Machine-learning estimates, not calculations

monoclinic HfO2 (space group P21/c), Na on Hf's site next to Si on Hf's site; surrogate HSE06; complex binding energy for total charge -3: 1.05 eV